compound	symmetry	case	method	formation energy of a close antisite pair [eV]
monoclinic Ra4BiO13P3	P21/m	Bi/Ra site exchange, charge: 0	ML-r2SCAN	0.7
tetragonal Ni8Ge	I4/mmm	Ni/Ge site exchange, charge: 0	ML-r2SCAN	0.2
CaMn2Ga9	P-1	Ga and Mn on each other's sites, charge: 0	ML-r2SCAN	1.1
bazirite (ZrBaSi3O9)	-	Si/Zr site exchange, charge: 0	ML-r2SCAN	2.9